Compound	Space group	Theory	Remark	Result
OSZn2	P3	ML-r2SCAN+rVV10	-	ΔEf -1.25 eV per atom
CrSbSe3	Pnma	ML-r²SCAN	without LO-TO splitting	ω_max(Γ) 268 1/cm